ML-DFT-r2SCAN predicts that Ir3La2Si5 in Ibam has an ωp of 2.40 eV.
ML-DFT-r2SCAN predicts that Ag3SrSi in I4mm has an ωp of 4.58 eV.
ML-DFT-r2SCAN gives Ir2LaGeAs in P4/nmm an ωp of 3.61 eV.
ML-DFT-r2SCAN predicts that Ni2Cu3Fe6Zn3V2 in P4/mmm has an ωp of 3.52 eV.